These calculated values have been blurred a little, so none is exact

{"formula": "ferroelectric orthorhombic HfO2", "case": "nearest-neighbor pair of substitutional strontium on the hafnium sublattice and a scandium atom occupying a hafnium site", "xc": "approximate HSE06", "transition level below conduction band (-1/-3) [eV]": 4.3}